Crystal & Space group & Functional & Electron effective mass [electron masses] \\
\hline
O13PbPtTeWY3 & Cc, monoclinic & ML-r²SCAN & 5 \\